# Values estimated by a neural network for real and hypothetical materials (not first-principles results)

[ML-r²SCAN+rVV10] C8H18BrLiW2O4 in #43: predicted direct-gap volume deformation potential aV = 0.23 eV